# Surrogate-model predictions for real and hypothetical materials

[ML-r²SCAN with HSE06 band edges] Ru2Si3 [Pbcn], Al on Si's site (remark: further charges may be stable): charge-state transition level (0/-1) referenced to the VBM = 0.00 eV
[ML-r²SCAN+rVV10 with HSE06 band edges] Cd2MnTe2Se [Pbam], lithium substituting for manganese (remark: further charges may be stable): charge-state transition level (0/-1) referenced to the VBM = 0.19 eV